the TiNi/Cd2SeTe(001) interface was studied in ML-r2SCAN meta-GGA, where its interfacial energy equals 0.16 J/m^2. SrTiO3/K0.5Na0.5SbO3 on SrTiO3(001) was studied in an ML model of a dielectric-dependent hybrid+SOC (remark: this method failed a lab check), where its valence band offset (SrTiO3 relative to K0.5Na0.5SbO3) equals 0.91 eV. Within ML-r2SCAN meta-GGA, amorphous silicon strontium boron oxynitride (Si0.67Sr0.28B0.05O1.233N0.308) (remark: a learned potential made the glass) is found to have a static k value of 7.7. P63mc GaN(10-10) on Amm2 BaTiO3(100) was studied in ML-r2SCAN+rVV10 with HSE06 band edges, where its valence band offset (GaN relative to BaTiO3) equals 1.35 eV. Within ML-r2SCAN meta-GGA, the HfOs/InAlAs2(110) interface is found to have an interfacial energy of 0.96 J/m^2. Within ML-r2SCAN+rVV10, Li2Cd5SiTe8 (I-4m2) is found to have a bulk elastic modulus of 34.2 GPa. Mg14HfSb (Amm2) was studied in ML-r2SCAN meta-GGA, where its elastic shear modulus equals 21.3 GPa. Within ML-GGA-PBEsol, HfZn2In4Co2 (P42/mnm) is found to have an E_f of -0.12 eV atom⁻¹.